Output of a DFT surrogate for possibly hypothetical materials.

According to ML-r²SCAN, the (111) surface of NbMg12Zn3 in Im-3m has a work function Φ of 3.75 eV.

According to ML-HSE, the Te_S defect in monoclinic GeSeS in P21/c (remark: further charges may be stable) has an acceptor ionization energy (0/-1) of 2.44 eV.

According to ML-r²SCAN, amorphous In-Si-B-O-N (cation ratio In:Si:B = 49:45:6, N/(N+O) = 0.45) (remark: a learned potential made the glass) has a static relative permittivity of 12.9.

According to ML-r²SCAN, orthorhombic KTiO(NO3)3 in C2221 has a clamped-ion dielectric permittivity ε(∞) of 2.64.

At the ML-r²SCAN level, orthorhombic CdFeCuSnTe6 in Imma shows an E_f of -0.13 eV/atom.

At the ML-r²SCAN level, monoclinic BeHgSi2O6 in C2/c shows an estimated E_gap of 3.03 eV.

At the ML-r2SCAN+rVV10 level, the Au (110)/single-layer BiOCl contact shows an unrelaxed work of separation W_sep of 0.44 J/m2.

According to ML-HSE06 on a learned potential's paths, O migration by the vacancy mechanism in Ti3ZrO8 in P-1 (charge: -2, path: the easiest) has an E_mig of 0.78 eV.